Estimates for ideal, clean interfaces

At the estimated r2SCAN+rVV10 level, tetragonal Ba3TiS5(001)/tetragonal GeO2(100) shows a work of separation of 0.89 J/m². According to estimated r2SCAN+rVV10, cubic TiIr3(100)/cubic TmMg(110) has a work of separation of 4.48 J/m². According to estimated r2SCAN+rVV10, tetragonal TaP(001)/cubic CaSe(100) (remark: this method failed a lab check: work of separation) has a work of separation of 1.48 J/m². According to estimated r2SCAN+rVV10, P63/mmc Co(0001) on Im-3m V(111) has a work of separation of 4.7 J/m². According to estimated r2SCAN+rVV10, Sc(0001) on Nb-ended NbB2(0001) (aluminium diboride structure) (remark: this method has passed no lab check, and failed one on pairs that react) has a work of separation of 4.05 J/m². At the estimated r2SCAN+rVV10 level, tetragonal TiGa3(112)/trigonal Li2ZrF6(10-10) (remark: this method failed a lab check: work of separation) shows a work of separation of 0.28 J/m². At the estimated r2SCAN+rVV10 level, N-terminated ε-Fe2N-structured Ta2N(0001) covered by Pb(111) (remark: this method has passed no lab check, and failed one on pairs that react) shows a work of separation of 0.85 J/m². At the estimated r2SCAN+rVV10 level, cubic NiMnSb(100)/hexagonal Hf(0001) shows a work of separation of 3.78 J/m². According to estimated r2SCAN+rVV10, Pnma GdGaO3(100) on F-43m GaN(110) has a work of separation of 2.05 J/m². At the estimated r2SCAN+rVV10 level, SnSe(010) [Cmcm]/orthorhombic BaCu2Se2(100) shows a work of separation of 0.69 J/m². At the estimated r2SCAN+rVV10 level, P-3m1 Ti2O(01-11) on Pm-3m LaMg(111) shows a work of separation of 1.84 J/m². According to estimated r2SCAN+rVV10, C15 YRh2(100)/orthorhombic AlGaN2(100) [wurtzite (11-20)] (remark: this method failed a lab check: work of separation) has a work of separation of 2.65 J/m². According to estimated r2SCAN+rVV10, delafossite PtCoO2(0001)/half-Heusler NdPdBi(110) (remark: this method failed a lab check: work of separation) has a work of separation of 3.95 J/m². At the estimated r2SCAN+rVV10 level, cubic V3Ge(110)/tetragonal Nb4O5(100) shows a work of separation of 4.44 J/m². At the estimated r2SCAN+rVV10 level, fcc Pd(100)/monoclinic ZnWO4(110) (remark: this method failed a lab check: work of separation) shows a work of separation of 1.39 J/m². At the estimated r2SCAN+rVV10 level, cubic Fe(100)/cubic TaN(100) shows a work of separation of 3.03 J/m². At the estimated r2SCAN+rVV10 level, zircon-structured ScPO4(100) covered by Pd(111) (remark: this method failed a lab check: a work of adhesion's change between two substrates) shows a work of separation of 0.83 J/m². According to estimated r2SCAN+rVV10, Pd(111) on RuB2(210) (ruthenium diboride structure) (remark: this method has passed no lab check, and failed one on pairs that react) has a work of separation of 3.96 J/m². At the estimated r2SCAN+rVV10 level, Pm-3m TiRu(100) on Fm-3m HoAs(100) shows a work of separation of 2.6 J/m². According to estimated r2SCAN+rVV10, hexagonal Cd(10-10)/cubic YSe(100) has a work of separation of 1.03 J/m². At the estimated r2SCAN+rVV10 level, bcc Ta(100)/cubic PbSe(100) (remark: this method failed a lab check: work of separation) shows a work of separation of 2.57 J/m². According to estimated r2SCAN+rVV10, orthorhombic PtSi(101)/B2 VTc(111) has a work of separation of 4.17 J/m². According to estimated r2SCAN+rVV10, tetragonal RbN3(100)/rhombohedral RbSmO2(0001) has a work of separation of 0.35 J/m². According to estimated r2SCAN+rVV10, hexagonal LaGa2(10-11)/cubic Co2MnSi(111) has a work of separation of 3.2 J/m². According to estimated r2SCAN+rVV10, cubic LaSb(100)/rhombohedral AlF3(10-14) (remark: this method failed a lab check: work of separation) has a work of separation of 0.74 J/m². At the estimated r2SCAN+rVV10 level, V-terminated A15-structured V3Si(111) covered by Ni(111) (remark: this method has passed no lab check, and failed one on pairs that react) shows a work of separation of 4.45 J/m². According to estimated r2SCAN+rVV10, rock-salt TbAs(100)/orthorhombic V2B3(111) has a work of separation of 2 J/m². At the estimated r2SCAN+rVV10 level, cubic CsHgF3(100)/cubic SrSe(100) shows a work of separation of 1.41 J/m². According to estimated r2SCAN+rVV10, monoclinic TaSb2(001)/orthorhombic BaI2(001) (remark: this method failed a lab check: work of separation) has a work of separation of 0.81 J/m². At the estimated r2SCAN+rVV10 level, Fm-3m PbS(100) on F-43m TmNiSb(110) shows a work of separation of 1.4 J/m². According to estimated r2SCAN+rVV10, rhombohedral RbHoS2(10-14)/antiperovskite Na3OCl(110) has a work of separation of 0.61 J/m². At the estimated r2SCAN+rVV10 level, P21/m HfSe3(001) on I-42m Cu2WS4(001) shows a work of separation of 0.24 J/m².